Machine-learning estimates for possibly hypothetical materials

NaYS2 (R-3m) was studied in ML-r²SCAN+rVV10, where its electron band mass equals 0.55 mₑ.

Within ML-r²SCAN, NaMg3(HAsO4)2(AsO4) (C2/c) is found to have an electron band mass of 0.45 mₑ.

Within ML-r²SCAN+U, FrCeTa2O7 (P4/mmm) is found to have an electron band mass of 0.59 mₑ.

pharmacolite (CaHAsO4·2H2O) was studied in ML-r²SCAN+rVV10, where its electron band mass equals 0.54 mₑ.

Within ML-r²SCAN, K2PdClF3 (Amm2) is found to have an electron band mass of 1.63 mₑ.

Within ML-r²SCAN+rVV10, CdH10C9Se3Br2N2 (P2/c) is found to have an electron band mass of 2.9 mₑ.

CsAuTe (Pmma) was studied in ML-HSE06 with spin-orbit coupling where it matters, over all directions, where its electron band mass equals 0.36 mₑ.

Within ML-r²SCAN+rVV10, ZrMnSb6Se12 (R-3m) is found to have an electron band mass of 0.38 mₑ.

Within ML-r²SCAN+rVV10, Sr5Ti2N6 (C2/c) is found to have an electron band mass of 0.58 mₑ.

Within ML-r²SCAN, CuIrGeS4 (Imma) is found to have an electron band mass of 0.46 mₑ.

Li2CeCoO4 (I-42m) was studied in ML-r²SCAN+U, where its electron band mass equals 18.6 mₑ.

FeAlCl5 (C2/c) was studied in ML-r²SCAN+U+rVV10, where its electron band mass equals 28 mₑ.

Cs3VTeSe3 (R3m) was studied in ML-r²SCAN+rVV10, where its electron band mass equals 3.0 mₑ.

Within ML-r²SCAN, DyScS3 (Pnma) is found to have an electron band mass of 1.15 mₑ.

Within ML-r²SCAN, CuAlCr4Se8 (C2/c) is found to have an electron band mass of 0.79 mₑ.

Within ML-r²SCAN+rVV10, C9H7W2N7O6 (P-1) is found to have an electron band mass of 5.8 mₑ.

Sc2C6H4O8P2·2H2O (P-1) was studied in ML-r²SCAN+rVV10, where its electron band mass equals 5.6 mₑ.

Cu2Gd4O9 (C2/c) was studied in ML-r²SCAN+U, where its electron band mass equals 2.00 mₑ.

PbGd6H2O4N2·2H2O (P-1) was studied in ML-r²SCAN+rVV10, where its electron band mass equals 2.12 mₑ.

Within ML-r²SCAN, Sb2P5O16 (Pc) is found to have an electron band mass of 7.8 mₑ.

Within ML-r²SCAN, Cu3POSe3 (Cm) is found to have an electron band mass of 0.246 mₑ.

C6H4Ga2Cl6N2Se (C2/c) was studied in ML-r²SCAN+rVV10, where its electron band mass equals 10.6 mₑ.

RbLaSi(CN2)4 (P2_12_12) was studied in ML-r²SCAN, where its electron band mass equals 4.4 mₑ.

Sr2(SbO4)F (Cc) was studied in ML-r²SCAN, where its electron band mass equals 0.52 mₑ.